Surrogate-model predictions

According to estimated HSE06, a C interstitial beside a Cl_O substitution in monoclinic ZrO2 (remark: shallow levels aren't counted) has a +1/-1 ionization level above the VBM of 3.34 eV.